Estimates for ideal, clean interfaces

Formula; Method; Remark; Work of separation [J/m²]
Fm-3m K2PdCl6(110) on Fd-3m Ge(110); ML-r2SCAN+rVV10; -; 1.23
LaMg3(110) [Fm-3m] on top of Sb2Te3(0001) [R-3m]; ML-r2SCAN+rVV10; this method failed a lab check: work of separation; 1.02
Li(100) [Im-3m] on top of Nb3B2(111) [P4/mbm]; ML-r2SCAN+rVV10; -; 2.32
Lu2O3(110) [Ia-3] on top of Na2Te(110) [Fm-3m]; ML-r2SCAN+rVV10; -; 0.87
Fm-3m Rh2P(111) on Pnnm Ti2Se(010); ML-r2SCAN+rVV10; -; 3.01
PrB6(111) [Pm-3m] on top of KAlF4(102) [P4/mbm]; ML-r2SCAN+rVV10; this method failed a lab check: work of separation; 0.36
ScRh3(100) [Pm-3m] on top of NiGe(001) [Pnma]; ML-r2SCAN+rVV10; -; 4.01
Mo5Ge3(100) [I4/mcm] on top of NbGa3(101) [I4/mmm]; ML-r2SCAN+rVV10; -; 2.44
NiAs(10-10) [P63/mmc] on top of InF3(01-12) [R-3c]; ML-r2SCAN+rVV10; this method failed a lab check: work of separation; 0.51
AgGaSe2(101) [I-42d] on top of KErS2(0001) [R-3m]; ML-r2SCAN+rVV10; -; 0.31
P63/mmc Ti2AlC(0001) on R3m KBrO3(11-20); ML-r2SCAN+rVV10; this method failed a lab check: work of separation; 8.2
InN(11-20) [P63mc] on top of CsAu(110) [Pm-3m]; ML-r2SCAN+rVV10; -; 0.66
Fm-3m BaSe(100) on Ibam Na3AgO2(001); ML-r2SCAN+rVV10; -; 0.61
MoO3(100) [Pnma] on top of BeSe(110) [F-43m]; ML-r2SCAN+rVV10; -; 0.56
Cu(001) on B-ended AlB2(0001) (aluminium diboride structure); ML-r2SCAN+rVV10; this method has passed no lab check, and failed one on pairs that react; 3.28
Cu2CdGeTe4(110) [I-42m] on top of MnO(100) [Fm-3m]; ML-r2SCAN+rVV10; -; 0.66